Machine-learning estimates, not calculations

crystal	theory	remark	work per unit area to separate the interface into two free surfaces [J/m²]
cubic BaMoO3(111) on top of cubic BaSnO3(100)	estimated r2SCAN+rVV10	this method failed a lab check: work of separation	2.92
orthorhombic PdGe(111) on top of tetragonal Sn(101)	estimated r2SCAN+rVV10	-	1.88